1. (110) Ni5SnAs surface in P4/mmm, No. 123: ML-DFT-r2SCAN surface energy σ 1.46 J m-2
2. Si2Se5 in Fmm2, No. 42: ML-r²SCAN+rVV10 predicted band-gap energy 2.04 eV
3. ZnCo2O5 in Pna21, No. 33, native Zn interstitial: ML-r²SCAN with HSE06 band edges (remark: further charges may be stable) acceptor ionization energy (0/−) 2.06 eV
4. Mg(SH)Br in P63mc, (21-30) surface: ML-r²SCAN+rVV10 surface energy σ 0.34 J m-2
5. B3Mg5 in Pnma: ML-DFT-r2SCAN plasma energy 3.90 eV
6. Ca2Bi2O5 in Ima2, No. 46, neutral O monovacancy, O-rich: ML-DFT-r2SCAN energy of formation 3.12 eV
7. TiRu on O-terminated diamond(001): ML-DFT-r2SCAN interface energy per unit area -4.71 J m-2
8. Dy3NiAlS7 in Pmm2, No. 25: ML-DFT-HSE06 electronic part of the relative permittivity (εel) 6.22
9. amorphous SiO2/HfO2 with a mixed-oxide dipole layer (75% Sn, 25% Gd): ML-DFT-r2SCAN (remark: a learned potential made the glass; this method failed a lab check; the HfO2 is largely crystalline) ΔVth -0.120 V
10. tetragonal Ir3Si(101) on monoclinic ZrO2(11-1): ML-r²SCAN+rVV10 with HSE06 band edges (remark: this method failed a lab check) n-SBH 1.95 eV
11. LuCo5Ni3P5 in Pnma, No. 62: ML-DFT-r2SCAN ΔHf -0.73 eV atom⁻¹
12. ZnFe2Cl6 in P42/mnm, No. 136, at 300 K: ML-r²SCAN+U isotopically pure lattice thermal conductivity 2.41 W/(m·K)
13. (101) La2TcN3 surface in Immm, No. 71: ML-DFT-r2SCAN surface energy σ 1.36 J m-2
14. NaZr2N3 in P63/mmc: ML-DFT-r2SCAN electron effective mass m* 0.75 m_e
15. Sc5Os2In4 in Pbam, neutral In vacancy, In-rich: ML-DFT-r2SCAN energy of formation 2.18 eV
16. LiScO2 in R-3m, No. 166: ML-r²SCAN+rVV10 G 75 GPa
17. PbRb2AlS4 in I-42m, No. 121: ML-DFT-r2SCAN plasma energy 1.50 eV
18. Mo(110) on N-ended Ta2N(−12−11) (ε-Fe2N structure): ML-r²SCAN+rVV10 (remark: this method failed a lab check) work of separation (WoS) 4.25 J m-2
19. YBr3 in R-3, No. 148: ML-r²SCAN+rVV10 G 7.0 GPa
20. Mo2Y3 in C2/m, (131) surface: ML-rev-vdW-DF2 workfunction 3.37 eV
21. Sr4La2Cu3PdAu2 in P21/m, No. 11: ML-DFT-r2SCAN predicted band-gap energy 0.00 eV
22. double perovskite Ba2YOsO6, neutral O monovacancy, O-rich: ML-DFT-r2SCAN energy of formation 5.18 eV
23. monoclinic Cu2GeS3(010)/trigonal ZrSe2(0001): ML-r²SCAN+rVV10 with HSE06 band edges valence-band offset (Cu2GeS3 minus ZrSe2) 0.05 eV
24. tetragonal MnF2(101)/cubic PbS(100), coincidence cell 2: ML-r²SCAN+rVV10 with HSE06 band edges valence-band offset (MnF2 minus PbS) -2.00 eV
25. amorphous SiO2/HfO2 with a mixed-oxide dipole layer (75% W, 25% Ba): ML-DFT-r2SCAN (remark: a learned potential made the glass; this method failed a lab check; the HfO2 is largely crystalline) ΔVth -0.631 V
26. Ti2TcOs in Fm-3m, (110) surface: ML-RPBE adsorption energy of atomic hydrogen at the GGA-RPBE level -0.96 eV
27. Tm3AlPd4 in I4/mmm, No. 139: ML-DFT-r2SCAN bulk modulus B0 114 GPa
28. ordered Al0.125Ga0.875P in P42/mnm, No. 136: ML-DFT-r2SCAN electron effective mass m* 0.38 m_e
29. (011) C8H7ClO surface in P212121, No. 19: ML-r²SCAN+rVV10 valence band maximum below the vacuum level 5.72 eV
30. CaAs2O6 in P-31m, P on As's site: ML-r²SCAN with HSE06 band edges (remark: further charges may be stable) acceptor ionization energy (0/−) 5.46 eV
31. Ca7CuIr24O48 in Cmmm, No. 65: ML-DFT-r2SCAN G 73 GPa
32. LiFe2GeN in Cmcm, No. 63: ML-DFT-r2SCAN ΔHf -0.21 eV atom⁻¹